- Pm-3m TiRu(111) grown on P6_3mc CdO(0001)B, fit 4: ML-r2SCAN+rVV10 (remark: this method failed a lab check) W_sep 3.92 J/m2